Estimated by a model fitted to DFT

Pnma IrGe(001) on Pnma PdSi(101) by ML-estimated r2SCAN+rVV10 → separation work 2.56 J m-2
TiH2(101) [I4/mmm]/CdP2(100) [Pna21] interface by ML-estimated r2SCAN+rVV10 (remark: this method failed a lab check: work of separation) → separation work 0.93 J m-2
Ta2C(0001) [P-3m1]/SrTl(110) [Pm-3m] interface by ML-estimated r2SCAN+rVV10 → separation work 2.43 J m-2
Au(001) on AlN(11−20) (wurtzite structure) by ML-estimated r2SCAN+rVV10 (remark: this method failed its lab check) → ideal work of separation (W_sep) 1.49 J m-2
Cmc21 WP2(010) on Fm-3m Cu(111) by ML-estimated r2SCAN+rVV10 → separation work 2.23 J m-2
InSb(110) [F-43m]/BiPO4(10-10) [P3121] interface by ML-estimated r2SCAN+rVV10 → separation work 0.41 J m-2
Ti3AlC2(0001) [P63/mmc]/Pt3Te4(0001) [R-3m] interface by ML-estimated r2SCAN+rVV10 → separation work 2.66 J m-2
MoO2(100) [P42/mnm]/Ag(110) [Fm-3m] interface by ML-estimated r2SCAN+rVV10 → separation work 0.87 J m-2
Ag(111) in contact with KMgF3(110) (cubic perovskite type) by ML-estimated r2SCAN+rVV10 (remark: this method failed a lab check: a work of adhesion's change between two substrates) → ideal work of separation (W_sep) 0.42 J m-2
NiAl(110) in contact with NiSi(011) (MnP type) by ML-estimated r2SCAN+rVV10 (remark: this method has passed no lab check, and failed one on pairs that react) → ideal work of separation (W_sep) 2.96 J m-2
RuB2(001) [Pmmn]/TiH2(101) [I4/mmm] interface by ML-estimated r2SCAN+rVV10 → separation work 3.02 J m-2
Sc3InN(100) [Pm-3m]/TiSi(001) [Pnma] interface by ML-estimated r2SCAN+rVV10 → separation work 2.69 J m-2
RuAl(111) [Pm-3m]/CuS(0001) [P63/mmc] interface by ML-estimated r2SCAN+rVV10 → separation work 2.79 J m-2
ThOS(001) [P4/nmm]/BaSnO3(110) [Pm-3m] interface by ML-estimated r2SCAN+rVV10 → separation work 1.48 J m-2
NiSi(001) [Pnma]/Ga(111) [Cmce] interface by ML-estimated r2SCAN+rVV10 → separation work 2.11 J m-2
CoGe2(201) [Cmce]/NbN(10-11) [P-6m2] interface by ML-estimated r2SCAN+rVV10 → separation work 3.33 J m-2
Fm-3m RbF(100) on F-43m HoAuSn(110) by ML-estimated r2SCAN+rVV10 → separation work 0.67 J m-2
CoGe2(111) [Cmce]/CuAl2(101) [I4/mcm] interface by ML-estimated r2SCAN+rVV10 → separation work 2.23 J m-2
FePt(101) [P4/mmm]/Cu3Au(111) [Pm-3m] interface by ML-estimated r2SCAN+rVV10 → separation work 3.49 J m-2
Re(0001) in contact with NiSi(210) (MnP type) by ML-estimated r2SCAN+rVV10 (remark: this method has passed no lab check, and failed one on pairs that react) → ideal work of separation (W_sep) 3.91 J m-2
P6/mmm SrPd5(10-10) on I4/mmm Ba4As2O(110) by ML-estimated r2SCAN+rVV10 (remark: this method failed a lab check: work of separation) → separation work 1.77 J m-2
V3B4(110) [Immm]/ScAl3(100) [Pm-3m] interface by ML-estimated r2SCAN+rVV10 → separation work 3.25 J m-2
BiAlO3(11-20) [R3c]/Cu3NbS4(110) [P-43m] interface by ML-estimated r2SCAN+rVV10 → separation work 0.96 J m-2
Pm-3m FeNi3(111) on F-43m BAs(110) by ML-estimated r2SCAN+rVV10 (remark: this method failed a lab check: work of separation) → separation work 2.66 J m-2